ML-r2SCAN with HSE06 band edges predicts that LaSe on AlN(000-1) (remark: this method failed a lab check) has an electron barrier of 2.96 eV.
ML-r2SCAN with HSE06 band edges gives W on the Ca site in Ba2CaWO6 (R-3, #148) (optimal growth conditions for forming the defect) (remark: further charges may be stable) a formation energy with Fermi level in mid gap of -2.72 eV.
ML-HSE06 gives Li4Al3Si3O12Cl (P1, #1) an electronic permittivity of 2.33.
ML-r2SCAN and r2SCAN+rVV10 predicts that HgGa4P4S (R3m, #160) has an electronic permittivity of 9.4.